Every entry in this file is a machine-learned estimate of what the listed functional would return, not a calculated or measured result. Some random noise has been added.

The ML-estimated r2SCAN meta-GGA result for the bulk-to-interface segregation energy of one F atom in an interstitial position where YIn3 meets Ge(111) (remark: an idealized interface) is -2.67 eV.
Based on ML-estimated HSE06 hybrid DFT, the binding energy (positive means attraction) for neutral pair from neutral constituents for the carbon-sodium pair (C_O–Naᵢ) in bromellite (beryllium monoxide) is estimated at 5.5 eV.
For the defect-pair binding energy for an adsorbed vanadium atom and substitutional Cl on the Se site on neighbouring sites in 1L-MoSe2 (remark: all defects neutral), the ML-estimated HSE06 hybrid DFT value is 2.22 eV.
For the Cr(110)-on-Ti-terminated Ti5Si3(0001) interface carrying 9.1 S atoms per square nanometre (remark: not checked against measurements), the ML-estimated r2SCAN meta-GGA relaxed film-substrate work of separation is about 2.27 J/m^2.
In the case of Al(001) on NaF(110) with 7.9 atoms of B per square nanometre where the two meet (remark: not checked against measurements), the separation energy per unit area (after relaxation, impurity kept on the side that minimizes the energy) from ML-estimated r2SCAN meta-GGA is 0.6 J/m^2.
As for Cu(111) on Si-terminated La2SiO5(010) with C at an areal density of 4.0 nm^-2 between them (remark: this method failed a lab check: a work of adhesion's change between two substrates), the relaxed work of separation with ML-estimated r2SCAN+rVV10 comes out at 0.95 J/m^2.
Next is Pd(001) bonded to RuO2(110) with C at 0.69 monolayer coverage in between (remark: not checked against measurements), where ML-estimated r2SCAN meta-GGA puts the relaxed separation energy per unit area at 1.6 J/m^2.
If ML-estimated r2SCAN+rVV10 is used for the Bi(0001)/W-terminated WC(0001) junction incorporating C impurities at 1.4e15 cm⁻² (remark: this method has passed no lab check, and failed one on pairs that react), the resulting relaxed work of separation (cost per unit area of detaching the film, with the impurity on the more favourable face) is 0.68 J/m^2.
This section concerns Al occupying one Si site at the plane of contact between YIr (relaxed from COD 1523282) and Si(001) (remark: an idealized interface), whose segregation energy (energy change on moving the dopant from inside the semiconductor to its most stable interface site) in ML-estimated r2SCAN meta-GGA is -1.2 eV.
Estimated pairing energy for neutral defects (positive = bound) for a complex of an interstitial Na atom and Al substituting for Ge in α-quartz germania (ML-estimated HSE06 hybrid DFT): 5.17 eV.
In ML-estimated r2SCAN+rVV10, the relaxed adhesion energy (work per area to split the interface, minimized over which surface keeps the impurity) associated with the Al(111)-on-tetragonal zirconia-type HfO2(001) interface carrying a sheet density of 9.4e14 B atoms per cm² (remark: this method failed a lab check: a work of adhesion's change between two substrates) is about 1.6 J/m^2.
For the binding energy Eb (neutral pair from neutral constituents, positive means attraction) for Nb on Si's site next to interstitial Au in HfSiO4 (I41/amd), the ML-estimated HSE06 hybrid DFT value is about 3.9 eV.
The relaxed work of separation for the Cu(001)/WC-terminated W2C(110) interface with 2.5 atoms/nm² of S (remark: not checked against measurements), according to ML-estimated r2SCAN meta-GGA, is 2.15 J/m^2.
The ML-estimated r2SCAN+rVV10 value of the relaxed work of adhesion for the In(101)/VN(001) interface after the addition of 1.3e15 atoms/cm² of C (remark: this method has passed no lab check, and failed one on pairs that react) is 0.47 J/m^2.
The ML-estimated HSE06 hybrid DFT value of the binding energy of the complex for neutral pair from neutral constituents (isolated defects minus complex) for Cd on Si's site next to interstitial vanadium in zinc-blende SiGe (F-43m, an ordered alloy) is 1.9 eV.
ML-estimated HSE06 hybrid DFT | the vacancy-Ag pair (V_Ge–Ag_Si) in zinc blende Si0.5Ge0.5 (compositionally ordered alloy) | E_b for neutral defects (isolated defects minus complex) | 1.4 eV
